Values estimated by a neural network for real and hypothetical materials (not calculations).

ML-r2SCAN run on cubic Sc₃Mg (space group Pm3̄m, no. 221), neutral Sc vacancy (VSc), Sc-rich regime finished: formation energy E_f = 1.7 eV